These calculated values have been blurred a little, so none is exact.

For the association energy (positive means attraction) for Lu_Hf^-1 + S_O^+8 → (Lu_Hf-S_O)^+7 for a S dopant on an O site adjacent to a Lu dopant on a Hf site in monoclinic hafnium oxide (remark: Lu_Hf–S_O(+7) may not be converged; S_O(+8) may not be converged; a level of Lu_Hf–S_O may be missing), the approximate r²SCAN value is 1.36 eV.
Within approximate r²SCAN, the E_seg per defect for a (10-11) grain boundary in Ru with O at interstitial site 1, in a 2-fold supercell comes to about -0.94 eV.
Within approximate HSE, the ΔE_seg (AlAs bulk → interface) for In in place of Al or Ga at the interface of AlAs on GaAs(001) (1.56×10¹⁴ per cm²) comes to about 0.06 eV.
For a system consisting of Tl incorporated on Ge or Si sites at the boundary between the Si0.75Ge0.25 layer and the underlying Si(110) (at a coverage of 0.6 × 10¹⁴ atoms cm⁻²) (remark: the alloy is an ordered stand-in), the approximate r²SCAN ΔE_seg (bulk Si → interface) is -0.07 eV.
The approximate HSE value of the CBM of GaAs relative to Ge for the interface of GaAs grown on (001) germanium is -0.15 eV.
Q: What is the approximate r²SCAN highest transition-state energy among solute hops for Pd migration by the vacancy mechanism in NiSi2 (Fm-3m, fluorite-type, on Ni's site, paired with a vacancy of Ni) (remark: In r2SCAN the search met a form with two or more host atoms on other elements' sites, 2.0 eV under the path's top)? A: 3.47 eV.
Our approximate r²SCAN estimate of the impurity-vacancy binding energy (positive for attraction) for diffusion of Rh-site Sn via Rh vacancies in fcc rhodium (Fm-3m) is 0.3 eV.
Applied to Zn at a substitutional site adjacent to Ge at a substitutional site in diamond cubic silicon (Fd-3m), approximate r²SCAN gives the lowest energy found relative to the nearest-neighbour configuration for defects 4.52 Å apart in charge state -2 as about 0.01 eV.
For the (+1/+2) CTL below the CBM of F on O's site next to Sc on Mg's site in MgO (Fm-3m), approximate HSE yields 0.7 eV.
Approximate PBE0 (0/+1) CTL above the VBM for an O vacancy defect adjacent to a N dopant on an O site in alpha-quartz germanium dioxide (remark: N_O–v_O(+1) has rearranged away from the named sites; N_O–v_O(0) has rearranged away from the named sites): 4.4 eV.
